# Surrogate-model predictions for real and hypothetical materials (not simulated directly)

formula, symmetry, system, theory, result
Y4CBiSb(1 3 1), "Cmcm, #63", -, ML-DFT (r2SCAN), r²SCAN adsorption energy of CO -2.33 eV
GaZrTe(1 0 1), "P4/nmm, #129", -, ML-RPBE, E_ads(C) from RPBE 2.54 eV
Er3Ag4Sn4(0 1 1), "Immm, #71", -, ML-RPBE, E_ads(N) from RPBE -0.24 eV
MgAlFeAs2Pd10, P4/mmm, (100) surface, "ML-BEEF-vdW, on RPBE's structures", BEEF-vdW fluorine adsorption energy E_ads -0.96 eV
LaHfNi10(0 1 0), "Pmmm, #47", -, ML-RPBE, E_ads(H) from RPBE -0.75 eV
Co2Se3(1 0 -1), "P2_1/m, #11", -, ML-RPBE, RPBE adsorption energy of OH 0.98 eV
CaLa2Zn4, P42/mnm, (100) surface, ML-RPBE, E_ads(Cl) from RPBE -2.61 eV
Ta14Nb5Ni12Mo2Pt6(0 0 1), "C2/m, #12", -, ML-DFT (r2SCAN), r2SCAN-calculated hydrogen adsorption energy ΔE_H -0.83 eV